{"formula": "LaBi (100) on an InGaN2 (010) [wurtzite (10-10)] substrate", "xc": "ML-r2SCAN+rVV10 with HSE06 band edges", "remark": "this method failed a lab check", "barrier height ΦBn [eV]": 0.10}
{"formula": "RbSbSiO5", "sg": "Pna2_1", "case": "(102) face", "xc": "ML-r²SCAN", "VBM depth below vacuum [eV]": 5.07}
{"formula": "AgGaTe2 (110) on MgAl2Se4 (0001)", "xc": "ML-r2SCAN+rVV10", "remark": "this method failed a lab check", "interfacial work of separation [J m-2]": 0.16}
{"formula": "monazite-type CrLaO4", "case": "temperature: 300", "xc": "ML-r²SCAN", "mean κ_lat at room temperature with no phonon–isotope scattering (r2SCAN phonon BTE) [W/m·K]": 2.46}
{"formula": "AlSbPd4SO", "sg": "Fm-3m", "case": "(331) surface", "xc": "ML-r²SCAN", "vacuum work function [eV]": 4.97}
{"formula": "c-BN (001) with a HfRu overlayer", "xc": "ML-r2SCAN with HSE06 band edges", "remark": "this method failed a lab check", "barrier height ΦBn [eV]": 3.27}
{"formula": "non-crystalline antimony-carbon-hydrogen (84 at.% Sb, 12 at.% C and 4 at.% H, 2.420 g/cc)", "xc": "ML-r2SCAN+rVV10", "remark": "a learned potential made the glass", "formation energy E_f [eV per atom]": 0.31}
{"formula": "interface between Pd3Co and a-Al2O3, with 4.5 interfacial O atoms per nm²", "xc": "ML-r²SCAN", "remark": "a learned potential made the glass", "work of adhesion Wad for rigid separation [J m-2]": 1.91}